According to an ML model of a learned potential, amorphous arsenic-antimony-tellurium-sulfur (17 at.% As, 14 at.% Sb, 63 at.% Te and 6 at.% S) has a ρ of 5.63 g/cc. According to ML-HSE06 + spin-orbit coupling, the In0.1875Ga0.8125As0.6875Sb0.3125/In0.75Ga0.25As0.125P0.875 heterojunction on In0.75Al0.25P(001) (remark: this method failed a lab check) has an E_v(first layer) - E_v(second layer) of 0.76 eV. At the ML-r²SCAN level, a crystalline W3MoN4 electrode on amorphous alumina, interfacial oxygen 7 nm⁻² (remark: a learned potential made the glass; this method failed a lab check) shows an eWF of 5.77 eV. According to ML-r²SCAN, GdHg2Sn [No. 123] has a shear modulus G of 28.4 GPa. According to ML-r²SCAN, a (1 1 2)-oriented YPd7Ga2 surface [No. 139] has a γ_surf of 1.45 J m-2. At the ML-HSE06 + spin-orbit coupling level, the In0.4375Al0.375Ga0.1875P/InxAl1−xP (x = 0.1875) heterojunction on GaAs(001) (remark: this method failed a lab check) shows an E_c(second layer) - E_c(first layer) of -0.29 eV. According to ML-r²SCAN+rVV10 with HSE06 band edges, the 1T-TaSe2–ML zirconium diselenide interface (remark: this method failed a lab check) has a Schottky barrier to the conduction band of 0.26 eV. At the ML-HSE06 level, a Ru dopant on a Si site (Ru_Si) in zinc silicon diphosphide [No. 122] (remark: further charges may be stable) shows an acceptor ionization energy (0/-) of 1.32 eV.